Neural-network predictions for real and hypothetical materials

Within ML-r2SCAN+rVV10, Ag2GeTe3 (Cmc21) (remark: without LO-TO splitting) is found to have a maximum zone-center phonon frequency (no LO-TO splitting) of 232 cm^-1.
Within ML-DFT (r2SCAN), Li4ScF7 (P-1) (remark: without LO-TO splitting) is found to have a maximum zone-center phonon frequency (no LO-TO splitting) of 617 cm^-1.
Bi2MgCeO6 (R3) was studied in ML-r2SCANh (remark: without LO-TO splitting), where its maximum zone-center phonon frequency (no LO-TO splitting) equals 626 cm^-1.
Within ML-hybrid DFT (HSE06), CaGe2(BO3)2 (R-3) (remark: without LO-TO splitting) is found to have a maximum zone-center phonon frequency (no LO-TO splitting) of 1316 cm^-1.
RbCr3N8 (Pnma) was studied in ML-r2SCAN+U (remark: without LO-TO splitting), where its maximum zone-center phonon frequency (no LO-TO splitting) equals 1781 cm^-1.
Within ML-r2SCAN+rVV10, CsFeBr4 (Pnma) (remark: without LO-TO splitting) is found to have a maximum zone-center phonon frequency (no LO-TO splitting) of 309 cm^-1.
Mg5Ag2Sb4 (Cmm2) was studied in ML-DFT (r2SCAN) (remark: without LO-TO splitting), where its maximum zone-center phonon frequency (no LO-TO splitting) equals 262 cm^-1.
Within ML-DFT (r2SCAN), BaPdSnSb (Cmcm) (remark: without LO-TO splitting) is found to have a maximum zone-center phonon frequency (no LO-TO splitting) of 181 cm^-1.
Na3Ga(BO3)2 (Pnn2) was studied in ML-DFT (r2SCAN) (remark: without LO-TO splitting), where its maximum zone-center phonon frequency (no LO-TO splitting) equals 1395 cm^-1.
TaPd3 (P63/mmc) was studied in ML-DFT (r2SCAN) (remark: without LO-TO splitting), where its maximum zone-center phonon frequency (no LO-TO splitting) equals 210 cm^-1.
Within ML-r2SCAN+rVV10, BaMg5P4 (P-3m1) (remark: without LO-TO splitting) is found to have a maximum zone-center phonon frequency (no LO-TO splitting) of 357 cm^-1.
Within ML-r2SCAN+U, KMn3Be6Te10 (Immm) (remark: without LO-TO splitting) is found to have a maximum zone-center phonon frequency (no LO-TO splitting) of 527 cm^-1.
Within ML-DFT (r2SCAN), CsRb3In3Sb2As8 (C2/c) (remark: without LO-TO splitting) is found to have a maximum zone-center phonon frequency (no LO-TO splitting) of 246 cm^-1.
ordered In0.875Al0.125P (F-43m) was studied in ML-r2SCAN+rVV10 (remark: without LO-TO splitting), where its maximum zone-center phonon frequency (no LO-TO splitting) equals 385 cm^-1.
Within ML-r2SCAN+U, perovskite NaUO3 (remark: without LO-TO splitting) is found to have a maximum zone-center phonon frequency (no LO-TO splitting) of 744 cm^-1.
Within ML-r2SCAN+U, SrMnF4 (I41/a) (remark: without LO-TO splitting) is found to have a maximum zone-center phonon frequency (no LO-TO splitting) of 425 cm^-1.
Within ML-DFT (r2SCAN), Ba2SrUO6 (P21/c) (remark: without LO-TO splitting) is found to have a maximum zone-center phonon frequency (no LO-TO splitting) of 718 cm^-1.
RbAu(SO4)2 (C2/m) was studied in ML-DFT (r2SCAN) (remark: without LO-TO splitting), where its maximum zone-center phonon frequency (no LO-TO splitting) equals 1306 cm^-1.
Gd2Cu2O5 (C2/m) was studied in ML-DFT (r2SCAN) (remark: without LO-TO splitting), where its maximum zone-center phonon frequency (no LO-TO splitting) equals 624 cm^-1.
Na2SrMgBr6 (P21) was studied in ML-DFT (r2SCAN) (remark: without LO-TO splitting), where its maximum zone-center phonon frequency (no LO-TO splitting) equals 242 cm^-1.
SrGe2O5 (Cmce) was studied in ML-DFT (r2SCAN) (remark: without LO-TO splitting), where its maximum zone-center phonon frequency (no LO-TO splitting) equals 901 cm^-1.
SrZrGe3O9 (P-6c2) was studied in ML-DFT (r2SCAN) (remark: without LO-TO splitting), where its maximum zone-center phonon frequency (no LO-TO splitting) equals 917 cm^-1.
TaNbCr2Sn2Ru2 (P-1) was studied in ML-DFT (r2SCAN) (remark: without LO-TO splitting), where its maximum zone-center phonon frequency (no LO-TO splitting) equals 259 cm^-1.
Within ML-r2SCAN+rVV10, Pd17Se15 (Pm-3m) (remark: without LO-TO splitting) is found to have a maximum zone-center phonon frequency (no LO-TO splitting) of 255 cm^-1.